Surrogate-model predictions for known or invented materials (not first-principles results)

Calculations on amorphous (HfO₂)₀.₆₁₉(BaO)₀.₃₅₁(Sc₂O₃)₀.₀₃₁ with ML-r²SCAN+rVV10 (remark: a learned potential made the glass) yield a density of 7.38 g/cm³.